ML estimates

According to ML-DFT (r2SCAN), the (201) surface of YScCr2B8 (space group Cmme) has a work function Φ of 4.19 eV.
At the ML-r2SCAN+rVV10 level, an orthorhombic NiMoN2(001) slab (space group Amm2, no. 38) shows a work function Φ of 5.02 eV.
According to ML-DFT (r2SCAN), an orthorhombic ScWB4(201) slab (space group Pbam, no. 55) has a work function Φ of 4.38 eV.
At the ML-DFT (r2SCAN) level, an orthorhombic MgCu2In2(112) slab (space group Pmmn, no. 59) shows a work function Φ of 4.15 eV.